{"compound": "Ba2SrUO6", "space_group": "R-3, #148", "system": "V_O migration, ion charge: -2, path: the easiest", "method": "ML-r2SCAN on a learned potential's paths", "E_mig [eV]": 0.58}